# ML estimates for possibly hypothetical materials (not simulated directly)

[ML-r2SCAN] YCa₂Ir₃ (space group P4/mmm): plasma frequency = 6.39 eV
[ML-r2SCAN] wurtzite-stannite Li₂CdGeS₄ (remark: without LO-TO splitting): top zone-centre optical mode = 424 cm^-1
[ML-r2SCAN+rVV10] InZrSbO₆ (space group P2₁), (001)-oriented surface: VBM depth below vacuum = 7.38 eV
[ML-r2SCAN+rVV10] Na₄Y₃ScO₈ (space group R3̄m), (0001)-oriented surface: VBM depth below vacuum = 2.69 eV
[ML-r2SCAN+rVV10] B2O3 (space group P3121): static dielectric constant ε0 = 4.85
[ML-LDA] La₂Re (space group P2₁/c): formation energy = 0.08 eV/atom
[an ML model of the study of a defect (r2SCAN+rVV10, against HSE06's band edges)] Tl₂MgS₂ (space group Ibam), interstitial F (Fᵢ) (remark: further charges may be stable): defect formation enthalpy at mid-gap EF under the growth conditions most favourable to the defect = 0.74 eV
[ML-HSE06] AlPSe₂S₂ (space group P222), (011)-oriented surface, from the bulk band edges: VBM depth below vacuum = 6.53 eV
[ML-r2SCAN] NaBa₂Y₂PS₄ (space group C2/m): shear modulus = 34.8 GPa
[ML-HSE06] C4H14SnCl4N2 (space group P21/c), (010) surface, from the bulk band edges: VBM depth below vacuum = 7.42 eV
[ML-LDA] Sc₃HfSi₈ (space group Pmm2), (112)-oriented surface: surface formation energy = 1.66 J m⁻²
[ML-r2SCAN+rVV10] Cs3Hf2AgBr12 (space group Fm-3m): formation energy = -1.69 eV/atom
[ML-r2SCAN] SrWSiN (space group P4/nmm): bulk modulus = 104 GPa
[ML-r2SCAN] Ca₄Mn₂Ga₂CuIr (space group C2/m): bulk resistivity at room temperature = 80 uOhm cm
[ML-HSE06+SOC] In0.125Al0.875N/In0.375Ga0.625N on Mg0.3125Zn0.6875O(0001) (remark: this method failed a lab check): ΔEc (In₀.₃₇₅Ga₀.₆₂₅N relative to In₀.₁₂₅Al₀.₈₇₅N) = -1.52 eV
[ML-r2SCAN+rVV10 with HSE06 band edges] TiRu(100)/CaPtO₃(011) stack (remark: this method failed a lab check): Schottky barrier Φn = 1.50 eV